{"formula": "Sr2AgZn4Al3", "sg": "P-4m2", "xc": "ML-r2SCAN", "interband ε2 averaged over 800–2500 nm": 32.7}
{"formula": "Sc4Ti6Sn2C2N3", "sg": "P3m1", "xc": "ML-r2SCAN", "interband ε2 averaged over 800–2500 nm": 31.9}
{"formula": "Ca2Ti3PdSb4", "sg": "P-4m2", "xc": "ML-r2SCAN", "interband ε2 averaged over 800–2500 nm": 15.9}
{"formula": "Mg3Co2In3", "sg": "P-62m", "xc": "ML-r2SCAN", "interband ε2 averaged over 800–2500 nm": 51.3}
{"formula": "Cu2In4Zn", "sg": "I4/mmm", "xc": "ML-r2SCAN", "interband ε2 averaged over 800–2500 nm": 60.5}
{"formula": "Sc3Pt4In", "sg": "R-3m", "xc": "ML-r2SCAN", "interband ε2 averaged over 800–2500 nm": 40.6}
{"formula": "Ca2MgAu3Ga4", "sg": "P-4m2", "xc": "ML-r2SCAN", "interband ε2 averaged over 800–2500 nm": 27.5}
{"formula": "La7Y10Ga2SiAu5", "sg": "I4mm", "xc": "ML-r2SCAN", "interband ε2 averaged over 800–2500 nm": 40.0}
{"formula": "Sc6AuSb2", "sg": "P-62m", "xc": "ML-r2SCAN", "interband ε2 averaged over 800–2500 nm": 24.8}
{"formula": "Sr3Ni3Zn8", "sg": "Immm", "xc": "ML-r2SCAN", "interband ε2 averaged over 800–2500 nm": 38.4}
{"formula": "La2In3CuAs4", "sg": "P-4m2", "xc": "ML-r2SCAN", "interband ε2 averaged over 800–2500 nm": 18.1}
{"formula": "Sc11Zn5InCuPd4", "sg": "P-1", "xc": "ML-r2SCAN", "interband ε2 averaged over 800–2500 nm": 25.5}
{"formula": "URuGa5", "sg": "P4/mmm", "xc": "ML-r2SCAN", "interband ε2 averaged over 800–2500 nm": 34.7}
{"formula": "Zr4Ag3Sc", "sg": "P4/mmm", "xc": "ML-r2SCAN", "interband ε2 averaged over 800–2500 nm": 44.3}
{"formula": "LaCo2Cu9", "sg": "P6/mmm", "xc": "ML-r2SCAN", "interband ε2 averaged over 800–2500 nm": 54.0}
{"formula": "Mg10Ga3In3", "sg": "P-62m", "xc": "ML-r2SCAN", "interband ε2 averaged over 800–2500 nm": 74.5}
{"formula": "Sc5Nb10Ga6Ge6", "sg": "Cmce", "xc": "ML-r2SCAN", "interband ε2 averaged over 800–2500 nm": 37.5}
{"formula": "La2W2B3", "sg": "C2/m", "xc": "ML-r2SCAN", "interband ε2 averaged over 800–2500 nm": 32.8}
{"formula": "TaMn2NbRu2", "sg": "P-62m", "xc": "ML-r2SCAN", "interband ε2 averaged over 800–2500 nm": 42.5}
{"formula": "Cu3Zr", "sg": "Pnma", "xc": "ML-r2SCAN", "interband ε2 averaged over 800–2500 nm": 42.2}
{"formula": "Zr2Ni3CoSi4", "sg": "P-4m2", "xc": "ML-r2SCAN", "interband ε2 averaged over 800–2500 nm": 29.7}
{"formula": "TiPt9Al2", "sg": "P4/mmm", "xc": "ML-r2SCAN", "interband ε2 averaged over 800–2500 nm": 29.9}
{"formula": "Ni5SnAu2", "sg": "Pbam", "xc": "ML-r2SCAN", "interband ε2 averaged over 800–2500 nm": 50.4}
{"formula": "Sr2Ba7Zn", "sg": "P-4m2", "xc": "ML-r2SCAN", "interband ε2 averaged over 800–2500 nm": 28.0}
{"formula": "Sc2SiAl2", "sg": "P4/mbm", "xc": "ML-r2SCAN", "interband ε2 averaged over 800–2500 nm": 30.7}
{"formula": "NbFeIr", "sg": "Imma", "xc": "ML-r2SCAN", "interband ε2 averaged over 800–2500 nm": 52.1}
{"formula": "O8Sn3AsBi4", "sg": "R-3m", "xc": "ML-r2SCAN+rVV10", "interband ε2 averaged over 800–2500 nm": 7.4}
{"formula": "Ba2SrAg", "sg": "P4/mmm", "xc": "ML-r2SCAN", "interband ε2 averaged over 800–2500 nm": 23.6}
{"formula": "Cd3In8Co6Sn3", "sg": "I4mm", "xc": "ML-r2SCAN", "interband ε2 averaged over 800–2500 nm": 40.6}
{"formula": "Hf2GaPd3Rh2", "sg": "P4/nmm", "xc": "ML-r2SCAN", "interband ε2 averaged over 800–2500 nm": 25.4}
{"formula": "DyMo6S8", "sg": "R-3", "xc": "ML-r2SCAN", "interband ε2 averaged over 800–2500 nm": 2.5}
{"formula": "Sr3Ru4Zn4", "sg": "Immm", "xc": "ML-r2SCAN", "interband ε2 averaged over 800–2500 nm": 33.9}